Estimates, from a fitted model

For each compound: ML-estimated refractive index; ML-estimated volume per atom [Å³ per atom]
BeAlSiO4(OLi) = 1.7 9.05
Na2BeTe3As3F19 = 1.6 16.30
Sr3B2Si3O12 = 1.7 12.03
LiFeI3 = 2.1 30.9
Dy2Ru2O7 [#227] = 2.8 11.91
pyrochlore Tb2Zr2O7 = 2.0 13.25
RbAlGeO4 = 1.6 16.06
RbAlSe2 = 2.0 30.7